formula	space group	case	method	remark	result
monoclinic CuAl(001) on B1 LiF(100)	-	-	ML-r2SCAN+rVV10 with HSE06 band edges	this method failed a lab check	Schottky barrier to the conduction band 4.83 eV
Mo(111) contact to GaS monolayer	-	-	ML-r2SCAN+rVV10	-	work per unit area to rigidly separate the interface 2.59 J/m²
W3O6(Bi2O7)	Amm2	-	ML-r2SCAN+rVV10	-	bulk modulus K 100 GPa
(001) Ba2Mg2AlFeF14 surface	No. 2	from the bulk band edges	ML-HSE06	-	valence band maximum below the vacuum level 9.40 eV
crystalline HfTl on an a-HfO2 substrate, interfacial oxygen 4.5 nm⁻²	-	-	ML-r²SCAN	a learned potential made the glass; this method failed a lab check	Φ_m,eff 3.73 eV
SrNiCo2F8	No. 10	-	ML-HSE06	-	ε_∞ 2.28
ordered Ge0.5Sn0.5O2	No. 82	rhodium atom occupying a tin lattice site, defect formation energy minimized over growth conditions	ML-r2SCAN with HSE06 band edges	further charges may be stable	midgap formation energy 2.18 eV
CuC4ONH7F	C2/m	(010) surface, from the bulk band edges	ML-r2SCAN+rVV10	-	valence band maximum below the vacuum level 5.39 eV